Approximate values from a learned model for possibly hypothetical materials

1. Cs2KEuCl6 (space group Fm-3m): ML-HSE06 predicted VBM–CBM gap 2.8 eV
2. CaCoAu2 (space group R-3m): ML-HSE06 predicted VBM–CBM gap 0.0 eV
3. Ba3ScPuZrO8F (space group P4mm): ML-HSE06 predicted VBM–CBM gap 3.2 eV
4. GaPSe2S2 (space group P222): ML-HSE06 predicted VBM–CBM gap 2.7 eV